Values estimated by a neural network for materials that may not exist (not simulated directly)

We ran ML-HSE06 on NaGeP (P6_3mc, hexagonal) and found that its predicted electronic band gap is 1.20 eV.

When Li7Mn16O32 (P1, triclinic) is calculated with ML-HSE06, the predicted electronic band gap is 1.85 eV.

When Sr7CaH16O8 (Cccm) is calculated with ML-DD-r2SCANH with spin-orbit coupling, the predicted electronic band gap is 6.54 eV.

When VW3S8 (P2/m, monoclinic) is calculated with ML-HSE06, the predicted electronic band gap is 0.09 eV.

We ran ML-HSE06 on Ba6PtO (R-3, rhombohedral) and found that its predicted electronic band gap is 0.00 eV.

When Tb14Er7Rh3Br36 (R32, rhombohedral) is calculated with ML-HSE06 (remark: 4f levels left out), the predicted electronic band gap is 1.01 eV.

When SrCaNd4O8 (R-3m) is calculated with ML-HSE06 (remark: 4f levels left out), the predicted electronic band gap is 4.96 eV.

We ran ML-HSE06 on CaH2 (Cmcm) and found that its predicted electronic band gap is 3.17 eV.

We ran ML-HSE06 on Cd3Co2Ga2O10 (P21) and found that its predicted electronic band gap is 2.33 eV.

We ran ML-HSE06 on Nb2SiS10 (P21212) and found that its predicted electronic band gap is 2.16 eV.

When W2MoSe6 (P-6m2) is calculated with ML-G0W0 with spin-orbit coupling, the predicted electronic band gap is 1.44 eV.

We ran ML-G0W0 with spin-orbit coupling on LaInO3 (R3c) and found that its predicted electronic band gap is 4.60 eV.